ScIn$_3$Sn$_2$O$_{10}$ (P2$_1$/c, monoclinic), (001) facet | an ML model of the study of adsorption in HSE06+D4 (starting from r²SCAN's structures) | CO adsorption energy (HSE06+D4) -0.7 eV
Sc$_4$Mo$_4$C$_7$ (R3m, rhombohedral), (01$\bar{1}$2) facet | an ML model of the study of adsorption in HSE06+D4 (starting from r²SCAN's structures) | CO adsorption energy (HSE06+D4) -2.7 eV
Ni$_5$ZnGa$_4$ (P4$_3$32, cubic), (100) facet | ML-RPBE | RPBE-calculated chlorine adsorption energy ΔE_Cl* -1.0 eV
V$_6$Zn$_7$Cu$_5$ (Cm, monoclinic), (31$\bar{1}$) facet | ML-BEEF-vdW, on RPBE's structures | H adsorption energy (BEEF-vdW) -0.7 eV